Machine-learning estimates, not calculations

surrogate r2SCAN+rVV10 run on M-GdNbO4(22-1)/rhombohedral MgAl2Se4(0001) interface finished: W_sep = 0.46 J/m2
surrogate r2SCAN+rVV10 run on P4132 Mo3Al2C(100) on P63/mmc Be(10-10) finished: W_sep = 3.64 J/m2
surrogate r2SCAN+rVV10 run on AlB2-type ThNi2(10-11)/orthorhombic Nb2C(100) interface finished: W_sep = 3.73 J/m2
surrogate r2SCAN+rVV10 run on B2 NdZn(100)/B3 BeTe(110) interface (remark: this method failed a lab check: work of separation) finished: W_sep = 1.35 J/m2
surrogate r2SCAN+rVV10 run on R-3m MoB2(10-11) on R-3m Bi2Se3(0001) (remark: this method failed a lab check: work of separation) finished: W_sep = 1.75 J/m2
surrogate r2SCAN+rVV10 run on monoclinic MoTe2(001)/NaCl-type PaN(111) interface finished: W_sep = 2.21 J/m2
surrogate r2SCAN+rVV10 run on trigonal Ti3O(0001)/cubic HfB12(111) interface finished: W_sep = 8.7 J/m2
surrogate r2SCAN+rVV10 run on L12 VRh3(100)/rhombohedral GeTe(11-20) interface (remark: this method failed a lab check: work of separation) finished: W_sep = 2.64 J/m2
surrogate r2SCAN+rVV10 run on Fm-3m Cu(110) on I41/amd Mo2N(101) finished: W_sep = 4.12 J/m2
surrogate r2SCAN+rVV10 run on Fe2P-structured Pd2Si(0001) covered by Al(001) (remark: this method has passed no lab check, and failed one on pairs that react) finished: W_sep = 3.1 J/m2
surrogate r2SCAN+rVV10 run on α-Ti3AlC2(0001)/rhombohedral Ge4As2Te7(0001) interface (remark: this method failed a lab check: work of separation) finished: W_sep = 2.41 J/m2
surrogate r2SCAN+rVV10 run on face-centered cubic Rh(111)/cubic PdCu3(111) interface finished: W_sep = 4.29 J/m2